Estimated by a model fitted to DFT

With ML-estimated r2SCAN+rVV10, we obtain for cubic TmIn3(110)/cubic YIr2(110) a work of interfacial separation of 3.38 J m-2.